{"formula": "Na2Si2Se5", "sg": "Cmcm", "xc": "ML-DFT-r2SCAN", "remark": "without LO-TO splitting", "highest optical phonon frequency at Γ [cm^-1]": 497}
{"formula": "trigonal Cs₂Se₃I₄Br₂Cl₁₂F₄", "sg": "No. 164", "xc": "ML-HSEsol", "remark": "without LO-TO splitting", "highest optical phonon frequency at Γ [cm^-1]": 502}
{"formula": "tetragonal Cu₁₁O₅", "sg": "No. 122", "xc": "ML-DFT-r2SCAN", "remark": "without LO-TO splitting", "highest optical phonon frequency at Γ [cm^-1]": 643}
{"formula": "tetragonal InAgSiS₄", "sg": "No. 82", "xc": "ML-r2SCAN+rVV10", "remark": "without LO-TO splitting", "highest optical phonon frequency at Γ [cm^-1]": 524}